Estimates for ideal, clean interfaces

Formula	Theory	Remark	Work of separation per unit area [J/m²]
Pd20Te7(11-20)/PtIn2(110)	estimated r²SCAN+rVV10	-	2.1
Fm-3m PmPo(100) on R-3c ScBO3(10-14)	estimated r²SCAN+rVV10	this method failed a lab check: work of separation	0.7
niobium diantimonide (20-1)/silver(110)	estimated r²SCAN+rVV10	-	1.5
Fm-3m ZrB12(100) on Fd-3m TiW(100) [bcc (100)]	estimated r²SCAN+rVV10	-	5.3